Surrogate-model predictions

cubic Ir (110) grown on hexagonal Na3P (0001) | ML-estimated r2SCAN+rVV10 (remark: this method failed a lab check: work of separation) | work of interfacial separation: 1.9 J/m²
hexagonal Nb4AlC3 (0001) grown on cubic NdPt2 (111) | ML-estimated r2SCAN+rVV10 | work of interfacial separation: 3.8 J/m²
tetragonal Nb5Te4 (100) grown on cubic HfMo2 (110) | ML-estimated r2SCAN+rVV10 | work of interfacial separation: 2.1 J/m²
hexagonal YB2 (11-20) grown on hexagonal Re (0001) | ML-estimated r2SCAN+rVV10 | work of interfacial separation: 3.7 J/m²
P6/mmm AlB2(0001) on F-43m CdTe(111)A | ML-estimated r2SCAN+rVV10 (remark: this method failed a lab check: work of separation) | work of interfacial separation: 0.6 J/m²
hexagonal LaSeF (0001) grown on hexagonal ZnS (10-10) [4H polytype] | ML-estimated r2SCAN+rVV10 | work of interfacial separation: 0.7 J/m²
Pm-3m PrMg(100) on I4/mcm TiSb2(101) | ML-estimated r2SCAN+rVV10 | work of interfacial separation: 2.3 J/m²
orthorhombic P (010) grown on hexagonal BeO (10-10) | ML-estimated r2SCAN+rVV10 | work of interfacial separation: 0.4 J/m²
cubic TiTc (100) grown on orthorhombic NiSb2 (101) | ML-estimated r2SCAN+rVV10 | work of interfacial separation: 3.2 J/m²
P-3m1 MgI2(0001) on Fddd RuGa2(010) | ML-estimated r2SCAN+rVV10 | work of interfacial separation: 0.3 J/m²
tetragonal NbP (001) grown on rhombohedral KNdTe2 (10-14) | ML-estimated r2SCAN+rVV10 (remark: this method failed a lab check: work of separation) | work of interfacial separation: 1.5 J/m²
cubic VTc (100) grown on tetragonal ZrSiO4 (110) | ML-estimated r2SCAN+rVV10 (remark: this method failed a lab check: work of separation) | work of interfacial separation: 2.1 J/m²
cubic Ni (100) grown on cubic YH2 (111) | ML-estimated r2SCAN+rVV10 | work of interfacial separation: 2.7 J/m²
AgMg(110) on TiO2(001) (anatase structure) | ML-estimated r2SCAN+rVV10 (remark: this method failed a lab check: a work of adhesion's change between two substrates) | work of separation (WoS): 1.3 J/m²
hexagonal HfB2 (11-20) grown on cubic TbAs (100) | ML-estimated r2SCAN+rVV10 | work of interfacial separation: 2 J/m²
CuPd (110) deposited on α-MoB-structured WB (112) | ML-estimated r2SCAN+rVV10 (remark: this method has passed no lab check, and failed one on pairs that react) | work of separation (WoS): 3.8 J/m²
rhombohedral SmSI (0001) grown on rhombohedral Ba3Nb2O8 (0001) | ML-estimated r2SCAN+rVV10 | work of interfacial separation: 0.3 J/m²
cubic YP (100) grown on tetragonal Co2B (101) | ML-estimated r2SCAN+rVV10 | work of interfacial separation: 2.6 J/m²
cubic Co2MnGa (100) grown on cubic UO3 (100) | ML-estimated r2SCAN+rVV10 (remark: this method failed a lab check: work of separation) | work of interfacial separation: 2.2 J/m²
cubic Cs2PbCl6 (100) grown on trigonal Te (10-10) | ML-estimated r2SCAN+rVV10 | work of interfacial separation: 0.1 J/m²
cubic Ag (111) grown on cubic VTc (110) | ML-estimated r2SCAN+rVV10 | work of interfacial separation: 2.9 J/m²
hexagonal NbSe2 (0001) grown on tetragonal HfO2 (001) | ML-estimated r2SCAN+rVV10 (remark: this method failed a lab check: work of separation) | work of interfacial separation: 0.3 J/m²
tetragonal BaTiO3 (100) grown on rhombohedral TlBiTe2 (01-12) | ML-estimated r2SCAN+rVV10 | work of interfacial separation: 0.4 J/m²
hexagonal Zr (0001) grown on cubic BaF2 (111) | ML-estimated r2SCAN+rVV10 (remark: this method failed a lab check: work of separation) | work of interfacial separation: 0.9 J/m²
hexagonal ThNi2 (10-10) grown on orthorhombic BaCu2Se2 (001) | ML-estimated r2SCAN+rVV10 (remark: this method failed a lab check: work of separation) | work of interfacial separation: 2.7 J/m²
tetragonal In (101) grown on rhombohedral RbSmS2 (11-20) | ML-estimated r2SCAN+rVV10 (remark: this method failed a lab check: work of separation) | work of interfacial separation: 0.7 J/m²
hexagonal Pt2Ge (10-11) grown on cubic PtSn2 (110) | ML-estimated r2SCAN+rVV10 | work of interfacial separation: 2.3 J/m²
cubic V (111) grown on tetragonal BaNb7O9 (001) | ML-estimated r2SCAN+rVV10 | work of interfacial separation: 2.6 J/m²
Pnma NdRhO3(100) on R-3m SrCN2(01-12) | ML-estimated r2SCAN+rVV10 | work of interfacial separation: 1.6 J/m²
C2/m Al2O3(100) on Pnnm RuAs2(010) | ML-estimated r2SCAN+rVV10 | work of interfacial separation: 0.5 J/m²
cubic Ni3Si (110) grown on monoclinic InNbO4 (010) | ML-estimated r2SCAN+rVV10 (remark: this method failed a lab check: work of separation) | work of interfacial separation: 2 J/m²
orthorhombic CuSe2 (001) grown on cubic TiRu (100) | ML-estimated r2SCAN+rVV10 | work of interfacial separation: 3.9 J/m²